Machine-learning estimates, not calculations

We ran ML-estimated r²SCAN+rVV10 on a film of Al(111) on MoC(101̄0) and found that its W_sep is 3.77 J m-2.
When a film of Pd(110) on Pt₂Ge₃(201) is calculated with ML-estimated r²SCAN+rVV10, the W_sep is 3.86 J m-2.
When a film of YB₁₂(110) on InAs(110) is calculated with ML-estimated r²SCAN+rVV10 (remark: this method failed a lab check: work of separation), the W_sep is 1.69 J m-2.
When P63/mmc Tm(10-10) on P6/mmm La10Si8O3(10-10) is calculated with ML-estimated r²SCAN+rVV10, the W_sep is 2.22 J m-2.
When Pm-3m MgAu(100) on Cmcm Fe3Al2Si4(021) is calculated with ML-estimated r²SCAN+rVV10, the W_sep is 2.41 J m-2.
We ran ML-estimated r²SCAN+rVV10 on a film of ZrTe₂(0001) on RuP₂(001) (remark: this method failed a lab check: work of separation) and found that its W_sep is 0.82 J m-2.
When a film of CsS(011) on Al₆Ge₅(101̄1) is calculated with ML-estimated r²SCAN+rVV10, the W_sep is 0.52 J m-2.
We ran ML-estimated r²SCAN+rVV10 on Pm-3m SrMg(100) on I4/mcm RbN3(112) (remark: this method failed a lab check: work of separation) and found that its W_sep is 0.55 J m-2.
When Cmcm ZrSi2(010) on F-43m NbRuSb(110) is calculated with ML-estimated r²SCAN+rVV10 (remark: this method failed a lab check: work of separation), the W_sep is 3.27 J m-2.
We ran ML-estimated r²SCAN+rVV10 on a film of SrPd₂(111) on MgCu₂(111) and found that its W_sep is 2.17 J m-2.
When F-43m CdTe(110) on Fm-3m KCl(100) is calculated with ML-estimated r²SCAN+rVV10, the W_sep is 0.21 J m-2.
We ran ML-estimated r²SCAN+rVV10 on the RuAl(110)/In₂O₃(011̄2) (corundum type) interface (remark: this method failed a lab check: a work of adhesion's change between two substrates) and found that its W_sep is 2.24 J m-2.
When P-3m1 SrZn2P2(0001) on Pm-3m BaSnO3(100) is calculated with ML-estimated r²SCAN+rVV10, the W_sep is 1 J m-2.
We ran ML-estimated r²SCAN+rVV10 on a film of NdMg₂(111) on CaMoO₄(101) (remark: this method failed a lab check: work of separation) and found that its W_sep is 1.33 J m-2.
We ran ML-estimated r²SCAN+rVV10 on Cmcm TiSi2(010) on R-3m TlBiS2(10-14) (remark: this method failed a lab check: work of separation) and found that its W_sep is 1.79 J m-2.
We ran ML-estimated r²SCAN+rVV10 on C2/c Ta6S(001) on Pm-3n Nb3Ge(110) and found that its W_sep is 5.77 J m-2.
When a film of LaRh₂(111) on BaSiO₃(001) is calculated with ML-estimated r²SCAN+rVV10 (remark: this method failed a lab check: work of separation), the W_sep is 1.1 J m-2.
When Fm-3m Pt(100) on Pca21 HfO2(100) is calculated with ML-estimated r²SCAN+rVV10 (remark: this method failed a lab check: work of separation), the W_sep is 1.53 J m-2.
When the Pb(111)/TaN-terminated TaN(112̄1) (ε-TaN type) interface is calculated with ML-estimated r²SCAN+rVV10 (remark: this method has passed no lab check, and failed one on pairs that react), the W_sep is 1.62 J m-2.
We ran ML-estimated r²SCAN+rVV10 on the Sb(0001)/rock salt-type LiCl(110) interface (remark: this method failed a lab check: a work of adhesion's change between two substrates) and found that its W_sep is 0.24 J m-2.
When the Al₃Sc(111)/scheelite-type CaMoO₄(112) interface is calculated with ML-estimated r²SCAN+rVV10 (remark: this method failed a lab check: a work of adhesion's change between two substrates), the W_sep is 0.94 J m-2.
We ran ML-estimated r²SCAN+rVV10 on the CoAl(110)/C49-type HfSi₂(111) interface (remark: this method has passed no lab check, and failed one on pairs that react) and found that its W_sep is 3.18 J m-2.
We ran ML-estimated r²SCAN+rVV10 on a film of Pt₃Ge₂(100) on NaLuS₂(0001) (remark: this method failed a lab check: work of separation) and found that its W_sep is 0.67 J m-2.
When a film of BeSiN₂(100) on HfSiO₄(110) is calculated with ML-estimated r²SCAN+rVV10, the W_sep is 1.23 J m-2.